Estimates, from a fitted model

For each compound: ML-estimated Debye temperature [K]; ML-estimated thermal conductivity k [W/(cm K)]; ML-estimated volume per atom [Å³]; ML-estimated enthalpy of formation ΔH_f [eV atom⁻¹]
ZrRhP = 441, 0.08, 15.2, -1.36
NdHoO3 = 403, 0.022, 14.6, -3.83
DyCo2B2C = 483, 0.24, 10.8, -0.49
LaPt12 = 234, 0.29, 16.7, -0.22
HoOs2Ge2 = 263, 0.12, 17.4, -0.46
Ge0.99Rh1.08P0.01 = 328, 0.08, 14.8, -0.58
Cd5Al6O14 = 455, 0.058, 11.8, -2.57
Ta2Mg3Ru = 286, 0.19, 18.3, -0.09
Cu2Pd = 307, 2.2, 12.8, -0.11
Ba2GeP2 = 253, 0.013, 29, -1.01
Ti2CuSe4 = 254, 0.021, 20, -1.05
Ba3LiRuO6 = 321, 0.014, 15.3, -2.43
SnS3N = 220, 0.027, 22, -0.10
Cs3Zn2SbO6 (C2/m) = 246, 0.011, 18.5, -1.80
Li0.19Na0.81AsSe2 = 189, 0.0077, 25, -0.61
GdGe3ScAl = 320, 0.16, 19.5, -0.70
Co0.96Rh0.04 = 443, 1.1, 11.2, 0.00
Ca4PtCd = 219, 0.30, 30, -0.52
Ni0.85V2Se3.09S0.91 = 292, 0.023, 17.3, -0.81
SrPtP = 259, 0.11, 22, -1.17
TbSiH = 432, 0.08, 15.6, -0.73
ErNa3Bi2 = 193, 0.014, 28, -0.61
La11Mg9Ti3Pd9 = 199, 0.038, 24, -0.55
Al2GeO5 = 723, 0.08, 10.7, -2.93